Formula & Symmetry & Case & Method & Remark & Result \\
\hline
monoclinic HfO$_4$Tc & P2/c, #13 & - & ML-HSE06 & - & predicted energy band gap 3.10 eV \\
amorphous Zn41In30Ga17Fe12 oxide & - & - & ML-r2SCAN+rVV10 & a learned potential made the glass & mass per unit volume 5.93 g cm⁻³ \\
MgAu/InP (001) & - & - & ML-r2SCAN with HSE06 band edges & this method failed a lab check & Schottky barrier to the conduction band 0.29 eV \\
orthorhombic Ir$_3$VZr$_2$ & Cmmm, #65 & - & ML-r²SCAN & - & G-modulus 87 GPa \\
monoclinic As$_6$MgSc$_5$ & C2/m, #12 & single Mg ↔ As site swap, charge: 0 & ML-r²SCAN & - & total energy change on exchanging the positions of two nearby atoms 3.07 eV \\
monoclinic HgMg$_2$Se$_6$Y$_2$ & Cc, #9 & - & ML-HSEsol & - & ΔH$_f$ -1.50 eV atom⁻¹ \\
non-crystalline S-As-Si-Ge (31 at.% As, 17 at.% Si and 6 at.% Ge, balance S) & - & - & ML-r2SCAN+D3 & a learned potential made the glass & formation energy per atom -0.29 eV atom⁻¹ \\
hexagonal Ni$_2$Ge (dinickel germanide) & P$\bar{6}$2m, #189 & single Ni ↔ Ge site swap, charge: 0 & ML-r²SCAN & - & total energy change on exchanging the positions of two nearby atoms 1.99 eV \\